{"compound": "GeSbSe", "space_group": "Imm2", "method": "ML-r2SCAN+rVV10", "shear modulus [GPa]": 16.1}
{"compound": "YSc2Pd4Ru", "space_group": "R-3m", "method": "ML-r²SCAN", "shear modulus [GPa]": 35.6}